Values estimated by a neural network for real and hypothetical materials (not first-principles results)

1. RaGeF4 (Cmc21, no. 36): ML-r2SCAN+U shifted to the HSE06 gap maximum theoretical PV efficiency for a 0.5-micrometer-thick absorber (direct absorption only) 0.0 %